Neural-network predictions for materials that may not exist:

Task: estimate the ML-HSE06 result for Cl6H2Sn (C2/c).
Answer: predicted E_gap 4.19 eV

Q: What does ML-r²SCAN+rVV10 give for amorphous tungsten zinc indium gallium oxide (Zn/(W+Zn+In+Ga) = 0.2, In/(W+Zn+In+Ga) = 0.09, Ga/(W+Zn+In+Ga) = 0.08) (remark: a learned potential made the glass)?
A: The mass density is 5.69 g/cm³.

Task: estimate the ML-r²SCAN+rVV10 result for bilayer HfTe3 (remark: this method failed a lab check).
Answer: separation energy per unit area 0.381 J/m²

Q: What does an ML model of a dielectric-dependent hybrid + spin-orbit coupling give for β-In0.25Ga1.75O3/β-Al1.25In0.5Ga0.25O3 on β-AlIn0.25Ga0.75O3(010) (remark: this method failed a lab check)?
A: The valence band discontinuity ΔEv (positive if higher in the first layer) is 0.11 eV.

Task: estimate the ML-HSE06 result for a neutral selenium vacancy in Bi2GeSe5 (Cmc2_1) (Se-rich).
Answer: defect formation enthalpy ΔHf 0.98 eV

Q: What does ML-HSE06 + spin-orbit coupling give for In0.1875Al0.8125As/Zn0.1875Mg0.8125S on GaAs(001) (remark: this method failed a lab check)?
A: The conduction band discontinuity ΔEc (positive if higher in the second layer) is 0.12 eV.

Q: What does ML-HSE06 + spin-orbit coupling give for the In0.3125Ga0.6875As0.1875P0.8125/AlAs interface (substrate: In0.96Ga0.04P(001)) (remark: this method failed a lab check)?
A: The conduction band discontinuity ΔEc (positive if higher in the second layer) is 0.16 eV.

Task: estimate the ML-r²SCAN result for Ti2VSb3 (P63/mmc).
Answer: plasma energy ħω_p 1.77 eV

Task: estimate the ML-r²SCAN+rVV10 result for BiCo3InSc3Te4 (P-4).
Answer: valence-band hole effective mass 0.78 m0

Q: What does ML-r²SCAN+rVV10 with HSE06 band edges give for the CaSc2O4 (001) (Pnma)/GaSb (100) (F-43m) interface?
A: The valence band discontinuity ΔEv (positive if higher in the film) is -3.79 eV.

Task: estimate the ML model of a dielectric-dependent hybrid + spin-orbit coupling result for the Bi0.5Y0.5ScO3/KTaO3 interface (substrate: KTaO3(001)) (remark: this method failed a lab check).
Answer: conduction band discontinuity ΔEc (positive if higher in the second layer) -1.38 eV

Q: What does ML-HSE06 + spin-orbit coupling give for InAs0.0625P0.9375/In0.5625Ga0.4375As on InP(001) (remark: this method failed a lab check)?
A: The valence band discontinuity ΔEv (positive if higher in the first layer) is -0.41 eV.